Calculated results with some random noise added

diamond cubic Si (space group Fd-3m), B on the Si sublattice with Mn at an interstitial site as its nearest neighbour | approximate HSE06 (remark: at or just beyond a band edge in HSE06) | E_C − ε(0/-1): 0.22 eV
sphalerite ZnTe, first-neighbour pair formed by the Al-on-Zn substitution and a vacant Zn site | approximate HSE06 | depth of the 0/-1 level below the CBM: 1.96 eV
wurtzite ZnO, Li in place of one Zn atom next to a missing Zn atom | approximate HSE06 | transition level below conduction band (-1/-2): 2.2 eV
wurtzite GaN, V_N defect in the first coordination shell of the Cd-on-Ga substitution | approximate HSE06 | +2/0 level below the conduction band minimum: 2.62 eV